A fitted model's guesses for possibly hypothetical materials:

Within ML-PBEsol + spin-orbit coupling, Re₂Pt₅W₃ in P6₃/m, No. 176 is found to have an intrinsic resistivity at 300 K of 64 μΩ·cm.

Within ML-DFT-PBEsol, Ti₂VSb in P4/mmm, No. 123 is found to have an intrinsic resistivity at 300 K of 53 μΩ·cm.

Within ML-DFT-PBEsol, Y2Zn3Sn in Pmm2 is found to have an intrinsic resistivity at 300 K of 30.7 μΩ·cm.

VW2 in Fd-3m was studied in ML-DFT (r2SCAN), where its intrinsic resistivity at 300 K equals 7.4 μΩ·cm.

Within ML-DFT-PBEsol, Be₆Cu₃Sn₂As₂Rh₇ in P-3m1, No. 164 is found to have an intrinsic resistivity at 300 K of 15.5 μΩ·cm.

Within ML-PBEsol + spin-orbit coupling, Co₃As in P6₃/mmc, No. 194 is found to have an intrinsic resistivity at 300 K of 38.7 μΩ·cm.

NaSc2GaB2Rh5 in P6/mmm was studied in ML-DFT (r2SCAN), where its intrinsic resistivity at 300 K equals 21.7 μΩ·cm.

Within ML-DFT (r2SCAN), Y₂SiGePt in C2/c, No. 15 is found to have an intrinsic resistivity at 300 K of 64 μΩ·cm.

Within ML-PBEsol + spin-orbit coupling, Hf₂Ir in P-4n2, No. 118 is found to have an intrinsic resistivity at 300 K of 202 μΩ·cm.

Nb2Al2Co11Ni in P-6 was studied in ML-DFT (r2SCAN), where its intrinsic resistivity at 300 K equals 57 μΩ·cm.

CrAgAl₂ in P4/mmm, No. 123 was studied in ML-DFT (r2SCAN), where its intrinsic resistivity at 300 K equals 14.3 μΩ·cm.

Within ML-DFT-PBEsol, Pa₃Sb in P4₂/n, No. 86 is found to have an intrinsic resistivity at 300 K of 102 μΩ·cm.

Within ML-DFT (r2SCAN), Li15Sn4 in I-43d is found to have an intrinsic resistivity at 300 K of 103 μΩ·cm.

Co₈NiPd₃Rh₆ in Pmm2, No. 25 was studied in ML-DFT (r2SCAN), where its intrinsic resistivity at 300 K equals 10.0 μΩ·cm.

Within ML-DFT (r2SCAN), Zr₂NiAs₂ in P6₃/mmc, No. 194 is found to have an intrinsic resistivity at 300 K of 40.1 μΩ·cm.

Within ML-PBEsol + spin-orbit coupling, NaZn₂ in Fd-3m, No. 227 is found to have an intrinsic resistivity at 300 K of 11.8 μΩ·cm.

Within ML-DFT (r2SCAN), SrZnP in P6₃/mmc, No. 194 is found to have an intrinsic resistivity at 300 K of 71 μΩ·cm.

Within ML-DFT (r2SCAN), NaSbPt6Se8 in Pm-3 is found to have an intrinsic resistivity at 300 K of 56 μΩ·cm.

Within ML-DFT (r2SCAN), Ca₂Sn₅ in Pmmn, No. 59 is found to have an intrinsic resistivity at 300 K of 38.1 μΩ·cm.

Within ML-DFT (r2SCAN), YMg₂In₃Pd₄ in P4mm, No. 99 is found to have an intrinsic resistivity at 300 K of 17.5 μΩ·cm.

Ti₄SiB₄N in R-3m, No. 166 was studied in ML-DFT (r2SCAN), where its intrinsic resistivity at 300 K equals 27.7 μΩ·cm.

Hf₂Co₂Ni₄Sb₃ in P3m1, No. 156 was studied in ML-DFT-PBEsol, where its intrinsic resistivity at 300 K equals 84 μΩ·cm.

Within ML-DFT (r2SCAN), CaNi₂In₉ in P6/mmm, No. 191 is found to have an intrinsic resistivity at 300 K of 32.7 μΩ·cm.

LiMgPt6 in Fm-3m was studied in ML-DFT (r2SCAN), where its intrinsic resistivity at 300 K equals 14.5 μΩ·cm.

Within ML-DFT (r2SCAN), Ta₅Ni in C2/m, No. 12 is found to have an intrinsic resistivity at 300 K of 28.3 μΩ·cm.

Within ML-DFT (r2SCAN), Yb₈Tl₃ in P-1, No. 2 is found to have an intrinsic resistivity at 300 K of 70 μΩ·cm.

Within ML-PBEsol + spin-orbit coupling, Ni₂Tl₃ in P-3m1, No. 164 is found to have an intrinsic resistivity at 300 K of 26.2 μΩ·cm.

AgZr2 in Pa-3 was studied in ML-DFT (r2SCAN), where its intrinsic resistivity at 300 K equals 49 μΩ·cm.

Sc₄As₃S in Cmmm, No. 65 was studied in ML-DFT (r2SCAN), where its intrinsic resistivity at 300 K equals 16.7 μΩ·cm.

Within ML-DFT (r2SCAN), LaNi₂Si in R-3m, No. 166 is found to have an intrinsic resistivity at 300 K of 17.5 μΩ·cm.

Pa₃Si in Pm-3m, No. 221 was studied in ML-DFT (r2SCAN), where its intrinsic resistivity at 300 K equals 30.0 μΩ·cm.

Within ML-DFT (r2SCAN), HfFeCoB2 in I-4m2 is found to have an intrinsic resistivity at 300 K of 15.1 μΩ·cm.